Q: What does ML-optB86b-vdW give for Cu$_{3}$AgP$_{8}$ (Pc)?
A: The predicted band gap is 0.70 eV.

Task: estimate the ML-DFT (r2SCAN) result for Na$_{2}$Hg$_{3}$S$_{4}$ (P$\bar{4}$3m).
Answer: ΔE$_{f}$ -0.56 eV/atom

Task: estimate the ML-DFT (r2SCAN) result for Au$_{3}$Si/a-ZrO$_{2}$ (remark: a learned potential made the glass; this method failed a lab check).
Answer: effective metal work function 4.32 eV

Q: What does ML-DFT (r2SCAN) give for Al7S10 (R32)?
A: The electron effective mass is 1.21 mₑ.

Task: estimate the ML-DFT (r2SCAN) result for a GdB$_{2}$/CdZnTe$_{2}$ (001) Schottky contact.
Answer: specific interfacial energy 0.10 J/m2

Task: estimate the ML-DFT (r2SCAN) result for the (01-18) surface of Sc2Hf3C4N (R-3m).
Answer: nitrogen adsorption energy calculated with the r²SCAN functional -0.93 eV

Q: What does ML-hybrid DFT (HSE06) give for (H$_{3}$O)NO$_{3}$ (Pna2$_{1}$)?
A: The predicted band gap is 5.88 eV.

Q: What does ML-r2SCAN+rVV10 give for amorphous Si–Ca–O–N (29.7 at.% Si, 13.3 at.% Ca, 25.6 at.% O and 31.3 at.% N) (remark: a learned potential made the glass)?
A: The Young's modulus E is 126 GPa.

Q: What does ML-r2SCAN+rVV10 give for R-3m PtCoO2(0001) on F-43m GaAs(110) (remark: this method failed a lab check)?
A: The work of separation per unit area is 3.66 J/m2.

Task: estimate the ML-DFT (r2SCAN) result for the (001) surface of Sr3Zn2As4 (C2/m).
Answer: work function φ 3.59 eV

Q: What does ML-r2SCAN+rVV10 give for amorphous Al–Zr–La–Lu–O (11.3 at.% Al, 11 at.% Zr, 8.3 at.% La, 7.2 at.% Lu and 62.2 at.% O) (remark: a learned potential made the glass)?
A: The formation energy E$_{f}$ is -3.60 eV/atom.

Q: What does ML-DFT (r2SCAN) give for Ni7B3 (P63mc)?
A: The electrical resistivity at 300 K is 32.1 micro-ohm cm.